Estimates, from a fitted model

For each compound: ML-estimated thermal conductivity [W/m·K]; ML-estimated melting temperature T_m [kelvins]
Ge3K6Tl2 = 0.70 810
Cu0.55Ag0.4In0.4Al0.6S2 = 1.07 1328
Gd2I9Rb3 = 0.468 910
BiRuSe0.96O0.04 = 3.48 1379
Co2Pb2Se8Zn = 0.83 960
Nb2PdS6 = 13.0 1448
Ta0.73Nb0.27AlO4 = 2.54 1968
ordered Sr0.5Ca0.5O = 8.2 2662
Ti1.12Ni0.98As0.72Sb0.18 = 4.78 1664
Cu3Si2Te6 (P-31c, no. 163) = 1.87 890
As4Se4Si = 1.14 643
CuO2Tl3 = 1.31 831
Nb8Ti = 23.6 2348
Cu0.73Mg0.27O = 5.9 1563
Bi3Te4 = 5.6 838
MnCa2As2 = 2.81 1622